According to ML-DFT-r2SCAN, amorphous Si70La23Ta7 oxide (remark: a learned potential made the glass) has a ΔE_form of -3.10 eV per atom.
At the ML-DFT-r2SCAN level, Hf3In2GaNi25Ir7 (Amm2) shows an estimated bandgap energy of 0.00 eV.
At the ML-r²SCAN+U level, La2Mn2O7 (Fd-3m) shows an electron band mass of 0.78 m_0.
At the ML-r²SCAN+rVV10 level, the Cu(111)/zinc blende-structured BP(110) interface (remark: this method failed a lab check) shows a work of separation of 2.36 J m⁻².
At the ML-DD-r²SCANH with spin-orbit coupling level, NH4ZnBP2O8 (C2) shows an estimated bandgap energy of 9.53 eV.
According to ML-DFT-r2SCAN, HfSr/a-HfO2, with 4.5 interfacial O atoms per nm² (remark: a learned potential made the glass; this method failed a lab check) has an effective metal work function of 3.27 eV.
At the ML-r²SCAN+rVV10 level, amorphous Al40Zr34Hf26 oxide (remark: a learned potential made the glass) shows a gravimetric density of 5.91 g/cm^3.
At the ML-DFT-r2SCAN level, triclinic Ca2MgB2Si3O12 (P-1, No. 2) shows an electron band mass of 0.52 m_0.
According to ML-r²SCAN+rVV10 with HSE06 band edges, the graphite–1L-ZrS3 interface (remark: this method failed a lab check) has a Schottky barrier to the conduction band of 0.16 eV.
At the ML-DFT-r2SCAN level, trigonal gadolinium oxyselenide (P-3m1, No. 164) (at 300 K) shows an isotopically pure lattice thermal conductivity of 14.2 W/mK.
According to ML-DFT-r2SCAN, cubic Ti-Ni-Zn compound Ti7NiZn8 (Pm-3m, No. 221) has a G of 57 GPa.
At the ML-r²SCAN+rVV10 level, non-crystalline Te55Ge25Se20 (remark: a learned potential made the glass) shows a per-atom formation energy of 0.00 eV per atom.